Rough figures, taken from calculations and perturbed at random.

For C on Si's site next to a vacancy of N in β-Si3N4 (P63/m) (remark: C_Si–v_N can rearrange into a lower defect), the complex binding energy (C<sub>Si</sub><sup>×</sup> + V<sub>N</sub><sup>•••</sup> -> (C<sub>Si</sub>-V<sub>N</sub>)<sup>•••</sup>, positive if bound) at the approximate r²SCAN level of theory is about 3.11 eV.
Density functional theory with approximate PBE0 puts the complex binding energy (B<sub>Si</sub><sup>×</sup> + C<sub>O</sub><sup>×</sup> -> (B<sub>Si</sub>-C<sub>O</sub>)<sup>×</sup>, positive if bound) for B on Si's site next to C on O's site in α-quartz SiO2 (P3221) at 3.91 eV.
Approximate PBE0 | germanium-site antimony paired with germanium-site antimony in rutile GeO<sub>2</sub> | complex binding energy (Sb<sub>Ge</sub><sup>•</sup> + Sb<sub>Ge</sub><sup>•</sup> -> (Sb<sub>Ge</sub>-Sb<sub>Ge</sub>)<sup>••</sup>, positive if bound) | -0.4 eV
Result for F on O's site next to Ge on Zr's site in monoclinic ZrO2 (P21/c), approximate PBE0 level, complex binding energy (F<sub>O</sub><sup>•</sup> + Ge<sub>Zr</sub>′′ -> (F<sub>O</sub>-Ge<sub>Zr</sub>)′, positive if bound): 0.78 eV.
Going by approximate HSE, the complex binding energy (F<sub>O</sub><sup>•</sup> + S<sub>O</sub><sup>×</sup> -> (F<sub>O</sub>-S<sub>O</sub>)<sup>•</sup>, positive if bound) for oxygen-site fluorine paired with oxygen-site sulfur in alpha-quartz SiO<sub>2</sub> (remark: F_O–S_O(+1) has rearranged away from the named sites) should be 0.42 eV.
For Na on Sn's site next to interstitial H in alpha-SnO (P4/nmm), approximate HSE gives the complex binding energy (E<sub>F</sub> at midgap, positive if bound) as about 1.1 eV.
Property: complex binding energy (Sc<sub>Al</sub><sup>×</sup> + N<sub>i</sub>′ -> (Sc<sub>Al</sub>-N<sub>i</sub>)′, positive if bound); system: Sc on Al's site next to interstitial N in wurtzite AlN (P63mc); approximate PBE0 value: about 0.54 eV.
Property: complex binding energy (E<sub>F</sub> at the CBM, positive if bound); system: scandium-site silicon paired with interstitial hydrogen in C-type Sc<sub>2</sub>O<sub>3</sub>; approximate HSE value: about -0.4 eV.
Within approximate HSE, the complex binding energy (Ca<sub>Ga</sub>′ + V<sub>N</sub><sup>•</sup> -> (Ca<sub>Ga</sub>-V<sub>N</sub>)<sup>×</sup>, positive if bound) for gallium-site calcium paired with a nitrogen-site vacancy in GaN comes to 1.51 eV.
The complex binding energy (Be<sub>C</sub><sup>×</sup> + N<sub>C</sub><sup>•</sup> -> (Be<sub>C</sub>-N<sub>C</sub>)<sup>•</sup>, positive if bound) for a beryllium substitutional paired with a nitrogen substitutional in C (Fd-3m), according to approximate HSE, is about 2.4 eV.
The approximate HSE result for the complex binding energy (E<sub>F</sub> at midgap, positive if bound) of zinc-site magnesium paired with oxygen-site sulfur in ZnO is about -0.52 eV.
If you need the complex binding energy (Mg<sub>Si</sub>′′ + Si<sub>N</sub>′ -> (Mg<sub>Si</sub>-Si<sub>N</sub>)′′′, positive if bound) for silicon-site magnesium paired with a silicon-on-nitrogen antisite defect in β-Si<sub>3</sub>N<sub>4</sub> (P6<sub>3</sub>/m), approximate PBE0 gives about -1.0 eV.
Entry for hafnium-site scandium paired with hafnium-site scandium in baddeleyite-type HfO<sub>2</sub>: approximate HSE complex binding energy (Sc<sub>Hf</sub>′ + Sc<sub>Hf</sub>′ -> (Sc<sub>Hf</sub>-Sc<sub>Hf</sub>)′′, positive if bound) = about -0.14 eV.
With approximate PBE0, the complex binding energy (La<sub>Hf</sub><sup>••</sup> + Zr<sub>Hf</sub><sup>×</sup> -> (La<sub>Hf</sub>-Zr<sub>Hf</sub>)<sup>••</sup>, positive if bound) for hafnium-site lanthanum paired with hafnium-site zirconium in monoclinic HfO<sub>2</sub> (remark: the host may rearrange around La_Hf(+2)) is -0.23 eV.
In the approximate r²SCAN description of aluminum-site hafnium paired with aluminum-site magnesium in theta-Al<sub>2</sub>O<sub>3</sub>, the complex binding energy (Hf<sub>Al</sub>′ + Mg<sub>Al</sub>′ -> (Hf<sub>Al</sub>-Mg<sub>Al</sub>)′′, positive if bound) is about -0.02 eV.
System: oxygen-site nitrogen paired with copper-site zinc in Cu<sub>2</sub>O (Pn-3m); functional: approximate HSE; complex binding energy (N<sub>O</sub>′ + Zn<sub>Cu</sub><sup>•</sup> -> (N<sub>O</sub>-Zn<sub>Cu</sub>)<sup>×</sup>, positive if bound): 0.7 eV.
